# Machine-learning estimates for possibly hypothetical materials

alpha-BaHf(PO4)2, Se-for-O substitution, growth conditions giving the lowest defect formation energy / ML-r2SCAN with HSE06 band edges (remark: further charges may be stable) / formation energy for EF in the middle of the band gap 1.1 eV